Predictions of a model fitted to DFT for real and hypothetical materials (not simulated directly):

Sr3MgSiTeS (P-1), Se on S's site, in the growth that favours it most
functional: ML-r²SCAN+rVV10 with HSE06 band edges
remark: further charges may be stable
formation energy with Fermi level in mid gap: 0.18 eV

barium zinc sulfide (BaZnS2) (I-42d, No. 122), missing Ba atom (V_Ba), growth conditions most conducive to defect formation
functional: ML-r²SCAN+rVV10 with HSE06 band edges
remark: further charges may be stable
formation energy with Fermi level in mid gap: 0.26 eV